Properties predicted by machine learning for materials that may not exist

We ran an ML model of the study of a defect (r2SCAN, against HSE06's band edges) on Zn on Zr's site in Zr2ON2 (C2/m) (remark: further charges may be stable) and found that its defect's formation energy in mid-gap, under the growth that favours it is 3.7 eV. When Cd on the Cu site in cubic Y3Cu3Sb4 (I-43d) (growth conditions giving the lowest defect formation energy) is calculated with ML-r2SCAN with HSE06 band edges (remark: further charges may be stable), the formation energy with Fermi level in mid gap is 1.5 eV.